{"formula": "CaRhSn", "sg": "Pnma", "xc": "ML-r2SCAN meta-GGA", "mean linear thermal expansion at 300 K [ppm/K]": 12.7}
{"formula": "Ag(001) on LaPO4(001) (monazite structure)", "xc": "ML-r2SCAN+rVV10 with HSE06 band edges", "electron barrier [eV]": 3.07}
{"formula": "AlGaAs2(100) [zincblende (110)] grown on SrCuAs(10-12)", "xc": "ML-r2SCAN+rVV10", "remark": "this method failed a lab check", "work of separation [J/m²]": 1.14}
{"formula": "InAlAs (87.5% In)/In0.5625Al0.4375As0.75Sb0.25 (substrate: InP(001))", "xc": "ML-HSE06 + SOC", "remark": "this method failed a lab check", "electron barrier from the first layer into the second [eV]": 0.50}